According to ML-r2SCAN, Ca3Sb2O6 (2 1 1) in Pbam, no. 55 has a VBM depth below vacuum of 4.78 eV.